Estimated by a model fitted to DFT

crystal  space group  system  method  remark  result
orthorhombic Si2N2O  -  single Hf atom replacing Si as a nearest neighbour of the C_N substitutional defect  ML-predicted HSE06  -  binding energy associated with C_N(+1) + Hf_Si(0) → C_N–Hf_Si(+1) -0.06 eV
rock-salt MgO  -  single Sb atom replacing Mg as a nearest neighbour of one Ga atom in place of a host Mg atom  ML-estimated HSE06  -  binding energy (Fermi level at the conduction band's bottom) 0.3 eV
SnO2  -  Mn interstitial, q = +4, rutile  ML-r2SCAN  -  long-range migration barrier 1.18 eV
β-Ga2O3  -  complex of S in place of one O atom and a Na interstitial  ML-HSE06  -  association energy for S_O(+4) + Na_i(+1) → S_O–Na_i(+5) -1.1 eV
Hf0.5Zr0.5O2 in hafnia's polar orthorhombic form, with Hf and Zr in alternate (001) planes  -  one Se atom in place of a host O atom immediately neighbouring Si at a site normally held by Hf  surrogate HSE06  -  binding energy (positive if they attract) (between neutral defects) 1.63 eV
bixbyite In2O3  -  complex of the C_O substitutional defect and Li occupying one In site at nearest-neighbour separation  ML-predicted HSE06  shallow levels aren't counted  thermodynamic +4/+2 level above the valence band 1.87 eV
zinc-blende InP  F-43m  complex of a vacancy on the phosphorus site and a Cl_i interstitial  estimated HSE06  -  fixed-charge binding energy (q = 0) 1.64 eV
2H-AlN  -  complex of Cl on the N site and Fe at an Al site  ML-predicted HSE06  shallow levels aren't counted  +2/+1 thermodynamic level (from VBM) 1.72 eV
monoclinic HfO2  -  F_O substitutional defect and a single Li atom replacing Hf on neighbouring sites  estimated HSE06  -  binding energy of the 0 complex 0.94 eV
diamond cubic Si  Fd-3m, cubic  substitutional Ru atom paired with the vanadium interstitial  ML-HSE06 hybrid DFT  -  binding energy of the complex (> 0 is attractive) for neutral pair from neutral constituents 1.42 eV
BN  P63/mmc  migration of interstitial lanthanum, hexagonal, charge +1  estimated r2SCAN  -  activation energy for migration 0.37 eV
wurtzite ZnO  P63mc  complex of an As_O substitution and Na in place of one Zn atom  surrogate HSE06  -  binding energy of the complex formed via As_O(0) + Na_Zn(-1) → As_O–Na_Zn(-1) 0.12 eV
4H-SiC  -  single N atom replacing C next to the Se-on-C substitution  ML-predicted HSE06  shallow levels aren't counted  0/-1 level, VBM-referenced 3.13 eV
α-quartz SiO2  -  Ba_Si-Be_i complex  surrogate HSE06  -  binding energy of the complex formed via Ba_Si(-2) + Be_i(+2) → Ba_Si–Be_i(0) 4.3 eV
crystalline InGaZnO4, with Ga and Zn ordered in rows  -  Ag_In-Mg_In pair  estimated HSE06  -  charge-conserving binding energy for Ag_In(0) + Mg_In(0) → Ag_In–Mg_In(0) 0.54 eV
hexagonal La2O3  -  N at a site normally held by O in the first coordination shell of Cl substituting for O  ML-HSE06  shallow levels aren't counted  +2/+1 level relative to the VBM 2.01 eV
bulk 2H-WSe2  -  Sc_W substitutional defect with one Ga atom in place of a host Se atom as its nearest neighbour  ML-estimated HSE06  -  binding energy (positive if they attract) (Fermi level at the valence band's top) 1.07 eV
hexagonal GaN  -  complex of substitutional lithium on the gallium sublattice and a C_i interstitial  estimated HSE06  shallow levels aren't counted  energy of the 0/-1 transition below the conduction band bottom 0.8 eV
monoclinic ZrO2  -  Be on Zr's site next to interstitial O  ML-estimated HSE06  shallow levels aren't counted  position of the 0/-2 level above the VBM 1.92 eV
α-Al2O3  R-3c  Br_O-Be_i complex  ML-estimated HSE06  -  equilibrium binding energy at the conduction band's bottom 0.74 eV
cubic Y2O3  -  Mn in place of one Y atom paired with a K interstitial  estimated HSE06  -  complex binding energy, Mn_Y(-1) + K_i(+1) → Mn_Y–K_i(0) 0.77 eV
SnO  P4/nmm  Re_int carrying total charge +1, tetragonal  surrogate r2SCAN  -  energy barrier for diffusion (excluding formation) 1.28 eV
zinc-blende GaSb  -  Ge_Ga-V_Ga pair with charge -1  estimated r2SCAN  -  migration enthalpy 1.64 eV
cubic GaP  -  V_Ga-C_i pair  surrogate HSE06  shallow levels aren't counted  charge transition level (+2/+1) below the conduction band minimum 2.17 eV